MnFeCu5Pt2 (space group Cmcm) / ML-r2SCAN meta-GGA / reflectance (550 nm) 60.9 %
NiGa5La6Na (space group Cmmm, orthorhombic) / ML-r2SCAN meta-GGA / reflectance (550 nm) 58.1 %